Within ML-r2SCAN with HSE06 band edges, a Cu interstitial in Ca2Mg2GeSi in P4mm, tetragonal (remark: further charges may be stable) is found to have an E(0/-1) - E_VBM of 0.48 eV. Within ML-DFT-HSE06, a vacant Sn site in PbSnS2 in Pmn2_1, orthorhombic (remark: further charges may be stable) is found to have an E(0/-1) - E_VBM of 0.00 eV. Within ML-r2SCAN+rVV10 with HSE06 band edges, a vacant O site in Sr5SbPO2 in Ima2, orthorhombic (remark: further charges may be stable) is found to have an E(0/-1) - E_VBM of 1.90 eV. Within ML-DD-RSH-CAM, Be on the Se site in HgBeSe2 in P-4m2, tetragonal (remark: further charges may be stable) is found to have an E(0/-1) - E_VBM of 1.56 eV.